Rough figures, taken from calculations and perturbed at random

Within approximate HSE06, C substituting for O paired with substitutional Y on the Hf sublattice in polar orthorhombic HfO2 is found to have an energy of the -1/-2 transition above the valence band top of 3.09 eV.
Within approximate HSE06, a complex of interstitial F and a F_i interstitial in 4H-SiC (remark: the host may rearrange around F_i–F_i(+2)) is found to have a transition level above valence band (+2/0) of 1.4 eV.